Estimates from a network trained on simulations for materials that may not exist (not simulated directly)

BaMoO₄ (I4₁/amd, #141) by ML-r2SCAN → mean electron effective mass 1.3 electron masses
Fr₃Cs₂Cu₃Ni₂F₂₅ (Fm3̄, #202) by ML-r2SCAN → mean electron effective mass 16 electron masses
Cs2TiBr4F2 (C2/m) by ML-r²SCAN+rVV10 → mean electron effective mass 6 electron masses
TaBe₃ZnIn₃S₈ (Pmc2₁, #26) by ML-r2SCAN → mean electron effective mass 0.8 electron masses
BaAuScSe₃ (Cmcm, #63) by ML-r2SCAN → mean electron effective mass 1.0 electron masses
Ce₆MnSi₂S₁₄ (P3, #143) by ML-r2SCAN → mean electron effective mass 14 electron masses
C₆H₁₇BrO₂P₂ (P1̄, #2) by ML-r²SCAN+rVV10 → mean electron effective mass 1.2 electron masses
ZnFe₇Si₄O₁₆ (Pc, #7) by ML-r²SCAN+U → mean electron effective mass 0.6 electron masses
InBrO4 (I41/a) by ML-r2SCAN → mean electron effective mass 0.5 electron masses
Li₂In₃Ti(PO₄)₆ (P1, #1) by ML-r²SCAN+U → mean electron effective mass 14 electron masses
Na₄Ru₂OBr₁₀ (I4/mmm, #139) by ML-r²SCAN+rVV10 → mean electron effective mass 14 electron masses
KGaThBr₆ (Cc, #9) by ML-r²SCAN+rVV10 → mean electron effective mass 18 electron masses